Surrogate-model predictions

hafnium diboride (10-11) on Pd2Ge(11-21) was studied in surrogate r²SCAN+rVV10, where its work of separation equals 2.9 J m⁻². cobalt distannide (101) on Cu3Al(001) was studied in surrogate r²SCAN+rVV10, where its work of separation equals 2 J m⁻². triiron aluminide (111) on boron arsenide (111)B was studied in surrogate r²SCAN+rVV10 (remark: this method failed a lab check: work of separation), where its work of separation equals 3.3 J m⁻². Pt3Sn(111)/aluminum fluoride (11−20) (rhombohedral trifluoride structure) was studied in surrogate r²SCAN+rVV10 (remark: this method failed a lab check: a work of adhesion's change between two substrates), where its work of separation equals 0.3 J m⁻².